Estimated by a model fitted to DFT

* beta-Ga2O3 [C2/m], Li on Ga's site next to Y on Ga's site: ML-predicted HSE06 association energy ((Li_Ga–Y_Ga)^-1 formed from Li_Ga^-1 + Y_Ga^0, positive if bound) 0.33 eV
* HfO2 [Pca21], Ti on Hf's site next to interstitial Ni: ML-HSE06 association energy (neutral defects, positive if bound) 0.6 eV
* 4H-SiC [P63mc], interstitial vanadium next to interstitial vanadium: ML-HSE06 association energy ((vanadium_i–vanadium_i)^+1 formed from vanadium_i^0 + vanadium_i^+1, positive if bound) 1.9 eV